Learned estimates of DFT results.

## Cd0.5Mg0.5Se/In0.8125Al0.1875As on InP(110)
ML-HSE06 + SOC results
remark: this method failed a lab check
Ec(In0.8125Al0.1875As) - Ec(Cd0.5Mg0.5Se): -0.29 eV

## Al0.25Ga0.75As/Hg0.125Mg0.875S on In0.3125Ga0.6875As(001)
ML-HSE06 + SOC results
remark: this method failed a lab check
Ec(Hg0.125Mg0.875S) - Ec(Al0.25Ga0.75As): -0.01 eV

## GaAsSb (Sb content 93.75%)/In0.375Al0.625As0.75Sb0.25 on InAs(001)
ML-HSE06 + SOC results
remark: this method failed a lab check
Ec(In0.375Al0.625As0.75Sb0.25) - Ec(GaAs0.0625Sb0.9375): -0.02 eV

## AlAs/InP on In0.5Al0.5P(001)
ML-HSE06 + SOC results
remark: this method failed a lab check
Ec(InP) - Ec(AlAs): -0.30 eV

## GaSb/In0.6875Al0.3125As0.1875Sb0.8125 on GaSb(001)
ML-HSE06 + SOC results
remark: this method failed a lab check
Ec(In0.6875Al0.3125As0.1875Sb0.8125) - Ec(GaSb): -0.03 eV

## Al0.875Ga0.125P/In0.3125Al0.5625Ga0.125P on InP(001)
ML-HSE06 + SOC results
remark: this method failed a lab check
Ec(In0.3125Al0.5625Ga0.125P) - Ec(Al0.875Ga0.125P): 0.23 eV

## In0.25Ga0.75As0.75Sb0.25/AlAsSb (Sb content 6.25%) on InP(110)
ML-HSE06 + SOC results
remark: this method failed a lab check
Ec(AlAs0.9375Sb0.0625) - Ec(In0.25Ga0.75As0.75Sb0.25): 0.59 eV

## InGaAs (In content 43.75%)/AlGaAs (Al content 68.75%) on InP(001)
ML-HSE06 + SOC results
remark: this method failed a lab check
Ec(Al0.6875Ga0.3125As) - Ec(In0.4375Ga0.5625As): 0.70 eV

## InAs/Hg0.3125Mg0.6875S on GaSb(001)
ML-HSE06 + SOC results
remark: this method failed a lab check
Ec(Hg0.3125Mg0.6875S) - Ec(InAs): 0.61 eV

## InGaAs (In content 81.25%)/CdS on CdS(001)
ML-HSE06 + SOC results
remark: this method failed a lab check
Ec(CdS) - Ec(In0.8125Ga0.1875As): 0.20 eV

## AlP0.0625Sb0.9375/GaAs0.1875Sb0.8125 on InAs0.875P0.125(001)
ML-HSE06 + SOC results
remark: this method failed a lab check
Ec(GaAs0.1875Sb0.8125) - Ec(AlP0.0625Sb0.9375): -0.54 eV

## InGaP (In content 18.75%)/AlGaAs (Al content 68.75%) on In0.1875Ga0.8125P(001)
ML-HSE06 + SOC results
remark: this method failed a lab check
Ec(Al0.6875Ga0.3125As) - Ec(In0.1875Ga0.8125P): -0.24 eV

## In0.0625Al0.0625Ga0.875As0.625P0.3125Sb0.0625/AlAs on In0.25Al0.75Sb(001)
ML-HSE06 + SOC results
remark: this method failed a lab check
Ec(AlAs) - Ec(In0.0625Al0.0625Ga0.875As0.625P0.3125Sb0.0625): 0.51 eV

## In0.5Al0.3125Ga0.1875P/In0.3125Al0.4375Ga0.25As0.75P0.25 on GaAs(001)
ML-HSE06 + SOC results
remark: this method failed a lab check
Ec(In0.3125Al0.4375Ga0.25As0.75P0.25) - Ec(In0.5Al0.3125Ga0.1875P): 0.01 eV

## MgSSe (Se content 37.5%)/Si on Ge(110)
ML-HSE06 + SOC results
remark: this method failed a lab check
Ec(Si) - Ec(MgS0.625Se0.375): -0.59 eV

## GaAsSb (Sb content 93.75%)/InGaP (In content 87.5%) on GaAs(001)
ML-HSE06 + SOC results
remark: this method failed a lab check
Ec(In0.875Ga0.125P) - Ec(GaAs0.0625Sb0.9375): -0.25 eV

## Al0.875Ga0.125As/Al0.125Ga0.875As0.875P0.125 on InP(001)
ML-HSE06 + SOC results
remark: this method failed a lab check
Ec(Al0.125Ga0.875As0.875P0.125) - Ec(Al0.875Ga0.125As): -0.26 eV

## InGaP (In content 75%)/GaAsSb (Sb content 37.5%) on GaAs(001)
ML-HSE06 + SOC results
remark: this method failed a lab check
Ec(GaAs0.625Sb0.375) - Ec(In0.75Ga0.25P): 0.16 eV

## AlGaAs (Al content 25%)/In0.4375Al0.1875Ga0.375P on Ge(110)
ML-HSE06 + SOC results
remark: this method failed a lab check
Ec(In0.4375Al0.1875Ga0.375P) - Ec(Al0.25Ga0.75As): 0.10 eV

## AlGaN (Al content 62.5%)/In0.125Al0.75Ga0.125N on In0.25Ga0.75N(0001)
ML-HSE06 + SOC results
remark: this method failed a lab check
Ec(In0.125Al0.75Ga0.125N) - Ec(Al0.625Ga0.375N): -0.16 eV

## GaPSb (Sb content 62.5%)/AlAs on GaAs(110)
ML-HSE06 + SOC results
remark: this method failed a lab check
Ec(AlAs) - Ec(GaP0.375Sb0.625): -0.01 eV

## In0.25Ga0.75Sb/Al0.5625Ga0.4375Sb on Ge(110)
ML-HSE06 + SOC results
remark: this method failed a lab check
Ec(Al0.5625Ga0.4375Sb) - Ec(In0.25Ga0.75Sb): 0.10 eV

## ZnS0.25Se0.25Te0.5/In0.25Al0.75As0.625Sb0.375 on Zn0.125Cd0.875S(001)
ML-HSE06 + SOC results
remark: this method failed a lab check
Ec(In0.25Al0.75As0.625Sb0.375) - Ec(ZnS0.25Se0.25Te0.5): 0.04 eV

## InPSb (Sb content 43.75%)/AlAsSb (Sb content 93.75%) on InAs(001)
ML-HSE06 + SOC results
remark: this method failed a lab check
Ec(AlAs0.0625Sb0.9375) - Ec(InP0.5625Sb0.4375): 0.88 eV